Q: What does ML-r2SCAN give for YTiSr3 [P63/mmc]?
A: The compression modulus is 19.6 GPa.

Task: estimate the ML-r²SCAN+rVV10 result for the (01-13) surface of Sr2SBr2 [P-3m1] (from the bulk band edges).
Answer: ionization potential 5.89 eV

Q: What does ML-r2SCAN give for TiGeO4 [Cmmm]?
A: The isotopically pure average lattice thermal conductivity at 300 K (r2SCAN, BTE) is 19.0 W m-1 K-1.

Q: What does ML-r2SCAN give for Sc8Rh2Ir [C2/m]?
A: The intraband plasma frequency is 2.01 eV.

Q: What does ML-r²SCAN with HSE06 band edges give for a vacant zinc site in Zn₂Al₂O₅ [Cc] (at the defect's most favorable μ limit) (remark: further charges may be stable)?
A: The defect formation energy at mid-gap is 2.69 eV.

Q: What does ML-PBEsol give for Hf₁₁N₁₂ [P-3m1]?
A: The intrinsic resistivity at 300 K is 32.3 μΩ cm.

Q: What does an ML model of a dielectric-dependent hybrid + spin-orbit coupling give for the interface of BiLuO₃ with SrₓPb₁₋ₓZrO₃ (x = 0.5) (substrate: SrTiO₃(001)) (remark: this method failed a lab check)?
A: The hole barrier from the first layer into the second layer is 0.15 eV.

Task: estimate the ML-r2SCAN result for La₃PtMn [C2/m].
Answer: intraband plasma frequency 1.91 eV

Q: What does ML-r2SCAN give for IrPTe [Pca2₁]?
A: The hole effective mass mh* is 0.43 m_0.

Q: What does ML-HSE06 give for CaMgIn₂O₅ [Cmcm]?
A: The predicted band gap is 3.55 eV.

Task: estimate the ML-r²SCAN+rVV10 result for monoclinic Bi₂Se₃O₁₀(11-1) on top of tetragonal CuAlS₂(110) (remark: this method failed a lab check).
Answer: work of separation 0.62 J/m²

Task: estimate the ML-r2SCAN result for the (012) Zr₂OsPdO₄ surface [Pmc2₁].
Answer: WF 4.16 eV